Surrogate-model predictions for possibly hypothetical materials (not first-principles results):

1. Zr₂RaF₁₀ (space group C2/c, monoclinic): ML-r2SCAN reflectance below the gap 0.0447
2. AlS (aluminium monosulfide) (space group Pnnm, orthorhombic): ML-r2SCAN reflectance below the gap 0.166
3. Hf₃In₂O₉ (space group C2, monoclinic): ML-HSE06 reflectance below the gap 0.116
4. BeCu₂SiS₄ (space group I4̄2m, tetragonal): ML-r2SCAN reflectance below the gap 0.193
5. Nb₂Hg₂O₇ pyrochlore: ML-HSE06 reflectance below the gap 0.178
6. Sr2Pb7O16 (space group R-3): ML-HSE06 reflectance below the gap 0.138
7. AgLa₃GeTe₇ (space group P6₃, hexagonal): ML-HSE06 reflectance below the gap 0.264
8. AgCu₃Rb₄H₈ (space group P2₁/c, monoclinic): ML-r2SCAN reflectance below the gap 0.101
9. CaCoS₂O₈ (space group C2/m, monoclinic): ML-HSE06 reflectance below the gap 0.0564
10. CdHf₃Sr₂BaPoO₉ (space group P1̄, triclinic): ML-HSE06 reflectance below the gap 0.146
11. NbAl₃Sr₃Ge₂O₁₄ (space group P321, trigonal): ML-HSE06 reflectance below the gap 0.076
12. antiperovskite Sr₃GeO (space group Pnma, orthorhombic): ML-r2SCAN and r2SCAN+rVV10 reflectance below the gap 0.295
13. Ga₆Se₇ (space group P3m1, trigonal): ML-r2SCAN and r2SCAN+rVV10 reflectance below the gap 0.206
14. GaSbSe₃S (space group P1, triclinic): ML-HSE06 reflectance below the gap 0.194
15. Ca2VWO6 (space group C2/m): ML-HSE06 reflectance below the gap 0.210
16. AlZr₂P₃O₁₂ (space group R3̄c, rhombohedral): ML-HSE06 reflectance below the gap 0.0679
17. Ag₃Nb₃TaK₉O₁₆ (space group P4̄3m, cubic): ML-r2SCAN and r2SCAN+rVV10 reflectance below the gap 0.082
18. CdMg₂As₂ (space group Pmma, orthorhombic): ML-HSE06 reflectance below the gap 0.277
19. Na3NbS4 (space group P-4): ML-HSE06 reflectance below the gap 0.105
20. Ga₂CaTeO₆ (space group C2/c, monoclinic): ML-r2SCAN reflectance below the gap 0.104
21. Zn₃MgNa₈Cl₁₆ (space group P321, trigonal): ML-r2SCAN and r2SCAN+rVV10 reflectance below the gap 0.0540
22. MoSc₆O₁₂ (space group R3̄, rhombohedral): ML-HSE06 reflectance below the gap 0.134
23. La₂P₃C₃N₁₁ (space group C2/c, monoclinic): ML-HSE06 reflectance below the gap 0.108
24. BaZr2O5 (space group C2/m): ML-r2SCAN reflectance below the gap 0.114
25. Al₂SrC₂ (space group P6₃/mmc, hexagonal): ML-r2SCAN reflectance below the gap 0.246
26. CaSr₂Te₃ (space group P3̄m1, trigonal): ML-r2SCAN and r2SCAN+rVV10 reflectance below the gap 0.162
27. K3RbBe2Te3O3F20 (space group P4/nmm): ML-HSE06 reflectance below the gap 0.0291
28. VYO₃ (space group P2₁/c, monoclinic): ML-r2SCAN+U and PBEsol+U reflectance below the gap 0.176
29. Ba₂CaWO₆ (barium calcium tungsten oxide) (space group Fm3̄m, cubic): ML-HSE06 reflectance below the gap 0.110
30. BeHgTe₂ (space group I4̄2d, tetragonal): ML-HSE06 reflectance below the gap 0.244
31. SrAs₂C₂ (space group I4/mcm, tetragonal): ML-HSE06 reflectance below the gap 0.185
32. NiMnY₂Se₂O₃ (space group I4/mmm, tetragonal): ML-r2SCAN and PBEsol+U reflectance below the gap 0.244